Surrogate-model predictions

ML-HSE06 run on monoclinic HfO2, complex of a Cr interstitial and a Li interstitial (remark: shallow levels aren't counted) finished: transition level above valence band (+1/0) = 4.57 eV